Surrogate-model predictions

Task: estimate the surrogate DFT-HSE06 result for a defect pair of H at an interstitial site and a Ga self-interstitial in wurtzite GaN [P6$_3$mc].
Answer: binding energy for neutral pair from neutral constituents (isolated defects minus complex) 2.5 eV